ML estimates for real and hypothetical materials (not simulated directly)

[ML-r2SCAN+rVV10] Mo-terminated Mo3Si(001) (A15 structure) covered by CuPd(110) (remark: this method failed a lab check): interfacial work of separation = 3.79 J/m2
[ML-r2SCAN+rVV10] Ti-terminated CaTiO3(010) (orthorhombic perovskite structure) covered by Pt(111) (remark: this method failed a lab check): interfacial work of separation = 1.31 J/m2